Machine-learning estimates (not simulated directly).

- monoclinic AlNi$_8$Pd$_2$ (112) surface (C2/m): ML-r2SCAN specific surface energy 1.9 J m⁻²
- orthorhombic AlCaO$_4$P (010) surface (Cmcm): ML-r2SCAN+rVV10 specific surface energy 0.7 J m⁻²
- monoclinic Ge$_3$NiPt$_4$ (101) surface (Pm): ML-r2SCAN specific surface energy 1.4 J m⁻²
- cubic As$_3$FeMnV (111) surface (Fm-3m): ML-r2SCAN specific surface energy 0.9 J m⁻²
- hexagonal GeLaPt (11-24) surface (P6$_3$mc): ML-r2SCAN specific surface energy 1.1 J m⁻²
- Hg6InSb4I3 (R3), (11-20) surface: ML-r2SCAN specific surface energy 0.2 J m⁻²
- monoclinic HfMo$_2$O$_8$ (11-2) surface (C2/c): ML-r2SCAN specific surface energy 0.6 J m⁻²
- rhombohedral C$_4$OTa$_3$Zr$_2$ (11-20) surface (R-3m): ML-r2SCAN specific surface energy 2.4 J m⁻²